Machine-learning estimates, not calculations

formula	symmetry	case	functional	result
ZnO	P63mc	interstitial Sn, q = 0, wurtzite	estimated HSE06	migration enthalpy 0.85 eV
SiC	P63mc	Ti migration by the interstitial mechanism, 4H, charge 0	estimated HSE06	energy barrier for diffusion (excluding formation) 2.67 eV
ZnS	-	Nb on Zn moving with a neighbouring V_Zn in charge state +1, zinc-blende	estimated r2SCAN	rate-limiting migration barrier 1.71 eV
bulk 2H-MoS2	-	Si on interstitial sites in charge state -2	ML-predicted r2SCAN	diffusion barrier 1.11 eV
Al2O3	-	mobile interstitial Cl, q = +3, corundum	ML-predicted HSE06	migration energy 2.69 eV
tetragonal SrTiO3	-	Ni in interstitial configuration [0]	ML-HSE06	diffusion barrier 1.24 eV
ZrO2	P42/nmc	Ag migration by the interstitial mechanism, tetragonal, charge +2	estimated r2SCAN	migration barrier 1.91 eV
HfO2	-	N_O + V_O complex [+1], monoclinic	surrogate r2SCAN	kinetic barrier to long-range diffusion 2.26 eV
AlAs	F-43m	O(As) diffusing via V(As) in the +2 charge state, zinc-blende	estimated r2SCAN	migration energy 2.51 eV
Si3N4	-	interstitial Fe atom, q = +2, β-phase	ML-predicted r2SCAN	hopping barrier for long-range diffusion 0.35 eV
Y2O3	Ia-3	interstitial B diffusion, bixbyite, charge +3	ML-HSE06	energy barrier for diffusion (excluding formation) 1.8 eV
zircon, ZrSiO4	-	Pt_int [+4]	ML-estimated HSE06	migration barrier 1.4 eV
CaF2	-	N_F-V_F pair carrying total charge -1, fluorite-type	estimated r2SCAN	energy barrier for diffusion (excluding formation) 1.47 eV
zinc-blende CdTe	-	Cr atom at an interstitial site carrying total charge +1	ML-predicted r2SCAN	migration barrier 0.5 eV
Ga2O3	C2/m	Au migration by the interstitial mechanism, β-phase, charge -1	ML-estimated r2SCAN	rate-limiting migration barrier 0.84 eV
Cu2O	-	Ta interstitial in the 0 charge state, cuprite	surrogate r2SCAN	migration energy 0.95 eV
InP	F-43m	migration of interstitial Au, zinc-blende, charge -1	ML-estimated HSE06	energy barrier for diffusion (excluding formation) 0.78 eV
TiO2	-	Ru interstitial in charge state 0, anatase	ML-predicted r2SCAN	migration energy 1.32 eV
Ta	Im-3m	Sr migration by the vacancy mechanism, bcc, on Ta's site, paired with a vacancy of Ta	surrogate r2SCAN	migration barrier 1.29 eV
In2O3	Ia-3	interstitial C diffusion, bixbyite, charge 0	ML-predicted r2SCAN	migration barrier 2.18 eV
orthorhombic YF3	-	mobile interstitial Pt carrying total charge +2	surrogate r2SCAN	diffusion barrier 2.02 eV
Sc2O3	-	-2 state of the Hf_Sc-V_Sc pair, bixbyite	estimated r2SCAN	long-range migration barrier 3.15 eV
SiGe	F-43m	Zr interstitial in the +2 charge state, ordered zinc-blende	ML-predicted r2SCAN	migration enthalpy 1.97 eV
Ge	-	Na_Ge with a neighbouring V_Ge in the -2 charge state, diamond-cubic	surrogate HSE06	activation energy for migration 1.85 eV
NiSi	Pnma	vacancy-mediated Ru_Si (V_Si partner), orthorhombic	estimated r2SCAN	activation energy for migration 1.94 eV
Y3Al5O12	Ia-3d	C migration by the interstitial mechanism, garnet, charge +2	estimated HSE06	energy barrier for diffusion (excluding formation) 1.35 eV
La2O3	-	Sr on interstitial sites with charge +2, hexagonal	ML-HSE06	migration barrier 1.36 eV
litharge-type SnO	-	mobile interstitial Ge in charge state +2	ML-estimated r2SCAN	migration barrier 1 eV
wurtzite AlN	P63mc, no. 186	interstitial vanadium diffusion, q=+1	estimated r2SCAN	migration barrier 2.37 eV
GaP	-	substitutional F on the P sublattice diffusing with a P vacancy in charge state +3, zinc-blende	ML-predicted HSE06	migration barrier 2.69 eV
ZnTe	-	interstitially diffusing H in the -1 charge state, zinc-blende	ML-estimated HSE06	hopping barrier for long-range diffusion 0.87 eV
zinc-blende GaSb	-	W_Ga-V_Ga pair in the -2 charge state	ML-HSE06	long-range migration barrier 1.98 eV